a-Si0.6Y0.34Ti0.06OxNy (N/(N+O) = 0.13) by ML-r2SCAN meta-GGA (remark: a learned potential made the glass) => estimated bandgap energy with band tails included 2.93 eV
Mn2BaO4 (I4_1/a), barium interstitial migration, ion charge: 2, path: the easiest by ML-r2SCAN on a learned potential's paths => diffusion energy barrier 0.85 eV
Pt8NiCuFe10 (I-4m2) by ML-r2SCAN meta-GGA => shear modulus G 76 GPa
Fm-3m Ag (110)/P3_121 GeO2 (10-11) by ML-r2SCAN+rVV10 with HSE06 band edges (remark: this method failed a lab check) => electron Schottky barrier 1.63 eV
I-42d MgGeAs2 (110)/P6_3/mmc InGaO3 (11-20) heterostructure by ML-r2SCAN+rVV10 with HSE06 band edges => band offset VBM(MgGeAs2) − VBM(InGaO3) 2.84 eV
IrHf3Se4O4 (R3) by ML-HSE06 hybrid DFT => estimated bandgap energy 0.15 eV
interface between crystalline Pd3Re and a-Al2O3 by ML-r2SCAN meta-GGA (remark: a learned potential made the glass; this method failed a lab check) => effective work function 4.96 eV
a-Nb0.83Ta0.17O2.5 by ML-r2SCAN meta-GGA (remark: a learned potential made the glass) => DC dielectric constant 23.6
Cmc21 Cs2Se3(010) on P4/nmm Bi2OS2(001) by ML-r2SCAN+rVV10 with HSE06 band edges => band offset VBM(Cs2Se3) − VBM(Bi2OS2) 0.48 eV
Ag3Cu4Cs12O5 (Pnc2) by ML-r2SCAN meta-GGA => formation energy -0.67 eV per atom
MgIr4B4 (P42/n), (001) surface by ML-r2SCAN meta-GGA => work function φ 4.74 eV
Li5Zr2PH2Se8 (P-1) by ML-HSE06 hybrid DFT => estimated bandgap energy 1.98 eV
P2_12_12_1 BaGeO3 (001)/I-42m Cu2HgSiTe4 (001) heterostructure by ML-r2SCAN+rVV10 with HSE06 band edges => band offset VBM(BaGeO3) − VBM(Cu2HgSiTe4) -3.10 eV
ML MoTe2 supported on Sc (0001) by ML-r2SCAN+rVV10 => rigid work of separation 1.64 J m-2
Cs3Np2Br9 (R-3c) by ML-r2SCAN+U+rVV10 => effective hole mass 12.4 m₀
NiCoSr (P-3m1) by ML-r2SCAN meta-GGA => estimated bandgap energy 0.00 eV
In2Sr3P4(100) surface (Pnnm) by ML-r2SCAN meta-GGA => ionisation energy 3.48 eV
U2Tl2LiS6 (C2/m) by ML-r2SCAN+rVV10 => shear modulus G 16.8 GPa
NbBaKS4 (Pnma), H_i center by an ML model of the study of a defect (r2SCAN+rVV10, against HSE06's band edges) (remark: further charges may be stable) => defect formation energy at mid-gap under the most favorable growth conditions 1.33 eV
Ca (Im-3m), sulfur dissolved at low concentration by ML-r2SCAN meta-GGA => E_sol relative to the pure solute element -2.81 eV
Al2Sc3La3 (Pmmn) by ML-r2SCAN meta-GGA => formation energy -0.21 eV per atom
Pb(111) on BeO(11−20) (wurtzite structure) by ML-r2SCAN+rVV10 with HSE06 band edges => electron Schottky barrier 4.61 eV
PtSn2 on ZnSe(110) by ML-r2SCAN meta-GGA => interfacial energy σ 0.86 J m-2
Al2Nb2Sr (I4/mmm) by ML-r2SCAN meta-GGA => bulk modulus B 73 GPa